Surrogate-model predictions

{"compound": "monoclinic ZrO2", "space_group": "P21/c", "system": "zirconium interstitial neighboring yttrium incorporated on the zirconium sublattice (Zr(i)–Y(Zr))", "method": "estimated HSE06", "Eb (EF at midgap, energy cost of separating the pair) [eV]": 1.22}
{"compound": "4H-SiC", "system": "scandium incorporated on the silicon sublattice neighboring scandium incorporated on the carbon sublattice (Sc(Si)–Sc(C))", "method": "ML-HSE06", "Eb (Sc(C)^{2+} + Sc(Si)^{-} → (Sc(C)-Sc(Si))^{+}, energy cost of separating the pair) [eV]": 1.87}
{"compound": "zinc blende ZnSe", "system": "fluorine interstitial neighboring tin incorporated on the zinc sublattice (F(i)–Sn(Zn))", "method": "ML-HSE06", "Eb (neutral defects, energy cost of separating the pair) [eV]": 1.89}
{"compound": "m-HfO2", "system": "scandium incorporated on the hafnium sublattice neighboring beryllium incorporated on the hafnium sublattice (Sc(Hf)–Be(Hf))", "method": "ML-HSE06", "Eb (Be(Hf)^{+} + Sc(Hf)^{0} → (Be(Hf)-Sc(Hf))^{+}, energy cost of separating the pair) [eV]": 1.01}
{"compound": "wurtzite GaN", "system": "cobalt interstitial neighboring arsenic incorporated on the nitrogen sublattice (Co(i)–As(N))", "method": "ML-HSE06", "Eb (EF at midgap, energy cost of separating the pair) [eV]": 0.22}
{"compound": "alpha-Al2O3", "system": "oxygen interstitial neighboring boron incorporated on the aluminum sublattice (O(i)–B(Al))", "method": "surrogate HSE06", "Eb (B(Al)^{0} + O(i)^{2-} → (B(Al)-O(i))^{2-}, energy cost of separating the pair) [eV]": 1.02}
{"compound": "InGaZnO4", "space_group": "P2/m", "system": "hafnium incorporated on the gallium sublattice neighboring fluorine incorporated on the oxygen sublattice (Hf(Ga)–F(O)), ordered alloy", "method": "estimated HSE06", "Eb (F(O)^{+} + Hf(Ga)^{+} → (F(O)-Hf(Ga))^{2+}, energy cost of separating the pair) [eV]": -0.3}
{"compound": "diamond-cubic Ge", "system": "lithium interstitial neighboring a substitutional bismuth atom (Li(i)–Bi(Ge))", "method": "surrogate HSE06", "Eb (neutral defects, energy cost of separating the pair) [eV]": 0.06}
{"compound": "α-quartz SiO2", "space_group": "P3221", "system": "tellurium incorporated on the oxygen sublattice neighboring hafnium incorporated on the silicon sublattice (Te(O)–Hf(Si))", "method": "ML-predicted HSE06", "Eb (EF at the VBM, energy cost of separating the pair) [eV]": 2.74}
{"compound": "C", "space_group": "Fd-3m", "system": "N on C's site next to interstitial N", "method": "estimated HSE06", "Eb (N(C)^{+} + N(i)^{0} → (N(C)-N(i))^{+}, energy cost of separating the pair) [eV]": 1.79}
{"compound": "zinc-blende GaAs", "space_group": "F-43m", "system": "Sn on Ga's site next to interstitial N", "method": "ML-HSE06", "Eb (neutral defects, energy cost of separating the pair) [eV]": 1.19}
{"compound": "rock salt MgO", "system": "nitrogen incorporated on the oxygen sublattice neighboring carbon incorporated on the oxygen sublattice (N(O)–C(O))", "method": "ML-HSE06", "Eb (C(O)^{+} + N(O)^{0} → (C(O)-N(O))^{+}, energy cost of separating the pair) [eV]": 2.76}
{"compound": "beta-Ga2O3", "space_group": "C2/m", "system": "gallium interstitial neighboring tin incorporated on the gallium sublattice (Ga(i)–Sn(Ga))", "method": "ML-estimated HSE06", "Eb (Sn(Ga)^{+} + Ga(i)^{+} + 2 e⁻ → (Sn(Ga)-Ga(i))^{0}, energy cost of separating the pair) [eV]": -0.23}
{"compound": "β-Si3N4", "space_group": "P63/m", "system": "Y on Si's site next to interstitial vanadium (V, which isn't a vacancy)", "method": "ML-estimated HSE06", "Eb (Y(Si)^{-} + vanadium(i)^{-} → (Y(Si)-vanadium(i))^{2-}, energy cost of separating the pair) [eV]": 0.11}
{"compound": "wurtzite AlN", "system": "nitrogen interstitial neighboring zinc incorporated on the aluminum sublattice (N(i)–Zn(Al))", "method": "estimated HSE06", "Eb (Zn(Al)^{-} + N(i)^{0} → (Zn(Al)-N(i))^{-}, energy cost of separating the pair) [eV]": 0.32}
{"compound": "hexagonal BN", "system": "oxygen incorporated on the nitrogen sublattice neighboring sodium incorporated on the boron sublattice (O(N)–Na(B))", "method": "ML-estimated HSE06", "Eb (Na(B)^{2-} + O(N)^{+} → (Na(B)-O(N))^{-}, energy cost of separating the pair) [eV]": 4.76}
{"compound": "wurtzite ZnO", "space_group": "P63mc", "system": "Fe on Zn's site next to interstitial Li", "method": "surrogate HSE06", "Eb (Fe(Zn)^{0} + Li(i)^{+} → (Fe(Zn)-Li(i))^{+}, energy cost of separating the pair) [eV]": 0.09}